Machine-learning estimates, not calculations

Q: What does ML-estimated HSE06 hybrid DFT give for the Mo_Hf–Va_Hf center in ferroelectric orthorhombic HfO2?
A: The binding energy (neutral pair from neutral constituents, isolated defects minus complex) is 3.55 eV.